Approximate values from a learned model for possibly hypothetical materials (not simulated directly):

[ML-r2SCAN] hexagonal Cr₂ZnC in P6₃/mmc, neutral v_C defect, C-rich: defect formation energy = 1.59 eV
[ML-r2SCAN] orthorhombic LiPdAl in Amm2, neutral v_Al defect, Al-rich: defect formation energy = 1.80 eV
[ML-r2SCAN] spinel Ni₃O₄, neutral v_O defect, O-rich: defect formation energy = 2.58 eV
[ML-r2SCAN] orthorhombic scandium sesquioxide (Sc₂O₃) in Pbca, neutral v_O defect, O-rich: defect formation energy = 6.74 eV
[ML-r2SCAN] Ba3BiCo4O12 in Pm, neutral O vacancy, O-rich: defect formation energy = 1.38 eV
[ML-r2SCAN] monoclinic MnV₁₁N₆ in Cm, neutral Va_Mn defect, Mn-rich: defect formation energy = 1.08 eV
[ML-r2SCAN] orthorhombic SrAgGe₂ in Cmcm, neutral v_Sr defect, Sr-rich: defect formation energy = 3.47 eV
[ML-r2SCAN] triclinic Ga₇ScTe₁₂ in P1̄, neutral v_Sc defect, Sc-rich: defect formation energy = 5.04 eV
[ML-r2SCAN] Ni3B in Pnma, neutral B vacancy, B-rich: defect formation energy = 1.78 eV
[ML-r2SCAN] orthorhombic MnFe₇Si₄ in Pmmm, neutral v_Fe defect, Fe-rich: defect formation energy = 0.62 eV
[ML-r2SCAN+rVV10] triclinic HfTiMn₂Po₃S₃ in P1̄, neutral v_S defect, S-rich: defect formation energy = 3.86 eV
[ML-r2SCAN] tetragonal Ba₃Pt₂Cr₂As₂O₅ in I4/mmm, neutral v_Cr defect, Cr-rich: defect formation energy = 2.98 eV
[ML-r2SCAN] rhombohedral Mn₂InSbO₆ in R3, neutral v_O defect, O-rich: defect formation energy = 3.82 eV
[ML-r2SCAN+rVV10] monoclinic Al₅As₃Te₃ in Cm, neutral v_Te defect, Te-rich: defect formation energy = 2.49 eV
[ML-r2SCAN] orthorhombic TiTa₂Ir in Ama2, neutral v_Ta defect, Ta-rich: defect formation energy = 3.23 eV
[ML-r2SCAN] Mn3RhPt12 in P4/mmm, neutral Mn vacancy, Mn-rich: defect formation energy = 2.58 eV
[ML-r2SCAN] cubic Mo₃AsGaN in P2₁3, neutral v_N defect, N-rich: defect formation energy = 1.09 eV
[ML-r2SCAN] monoclinic Li₇La₇Sn₂₁Bi₂Te₃₈ in Cc, neutral v_Te defect, Te-rich: defect formation energy = 1.53 eV
[ML-r2SCAN] rhombohedral Cs₂AlTiO₃N in R3, neutral v_Al defect, Al-rich: defect formation energy = 9.41 eV
[ML-r2SCAN] rhombohedral CrMo₆Se₈ in R3̄, neutral v_Se defect, Se-rich: defect formation energy = 2.64 eV
[ML-r2SCAN] triclinic Mn₂VWO₆ in P1, neutral Va_O defect, O-rich: defect formation energy = 5.14 eV
[ML-r2SCAN] monoclinic yttrium orthoborate (YBO₃) in C2/c, neutral v_O defect, O-rich: defect formation energy = 6.55 eV
[ML-r2SCAN+rVV10] monoclinic Bi₆As₂Se₃S in C2/m, neutral v_Se defect, Se-rich: defect formation energy = 1.60 eV
[ML-r2SCAN] KRbBa2Ta2O8 in I-42d, neutral O vacancy, O-rich: defect formation energy = 5.91 eV
[ML-r2SCAN] tetragonal La₃Zn₂B₂N₃ in I4/mmm, neutral v_B defect, B-rich: defect formation energy = 1.99 eV
[ML-HSE06] orthorhombic Y₂TiO₅ in Pnma, neutral v_O defect, O-rich: defect formation energy = 5.94 eV
[ML-r2SCAN] rhombohedral Ti₂Cr₃Si in R3̄m, neutral v_Cr defect, Cr-rich: defect formation energy = 1.93 eV
[ML-r2SCAN+rVV10] LiZn2InTe4 in I-42m, neutral Te vacancy, Te-rich: defect formation energy = 2.56 eV
[ML-r2SCAN] MgHf4N6 in Cm, neutral N vacancy, N-rich: defect formation energy = 3.70 eV
[ML-r2SCAN] orthorhombic SrPt₂P₄ in Fddd, neutral v_P defect, P-rich: defect formation energy = 2.01 eV
[ML-r2SCAN] rhombohedral La₂(CN₂)₃ in R3̄c, neutral v_C defect, C-rich: defect formation energy = 2.98 eV
[ML-r2SCAN] hexagonal Y₇Au₃ in P6₃mc, neutral v_Y defect, Y-rich: defect formation energy = 1.73 eV